Surrogate-model predictions

| Compound | Theory | Remark | Work of separation [J/m²] |
|---|---|---|---|
| cubic Tl2PtCl6(110) on a tetragonal SnO2(110) substrate | estimated r2SCAN+rVV10 | - | 0.5 |
| CsCl-type HoHg(110) on a stannite Cu2CdGeTe4(001) substrate | estimated r2SCAN+rVV10 | this method failed a lab check: work of separation | 1.7 |
| tetragonal CdZnTe2(100) [zincblende (110)] on a cubic CdTe(100) substrate | estimated r2SCAN+rVV10 | - | 0.4 |
| tetragonal TiAlN2(001) [rock salt (100)] on a rhombohedral CsGeI3(11-20) substrate | estimated r2SCAN+rVV10 | this method failed a lab check: work of separation | 0.6 |
| cubic Ta3Al2C(100) on an orthorhombic HfSi(210) substrate | estimated r2SCAN+rVV10 | - | 3.3 |
| Pnma TiB(001) on P6/mmm YCu5(0001) | estimated r2SCAN+rVV10 | - | 3.7 |
| bcc Nb(110) on a hexagonal SrPd5(11-21) substrate | estimated r2SCAN+rVV10 | - | 4 |
| cubic CaS(100) on an orthorhombic Ba5Sb4(100) substrate | estimated r2SCAN+rVV10 | - | 0.5 |
| P-3m1 TiSe2(0001) on C2221 Y3TaO7(110) | estimated r2SCAN+rVV10 | this method failed a lab check: work of separation | 0.6 |
| MAX-phase Ti2AlN(0001) on a tetragonal BaNb7O9(001) substrate | estimated r2SCAN+rVV10 | - | 2.4 |
| Cmcm NaAlF4(010) on R-3 ZnSnF6(01-12) | estimated r2SCAN+rVV10 | - | 0.4 |
| Pd(001) coating on Mo-terminated Mo2B(001) | estimated r2SCAN+rVV10 | this method has passed no lab check, and failed one on pairs that react | 5.3 |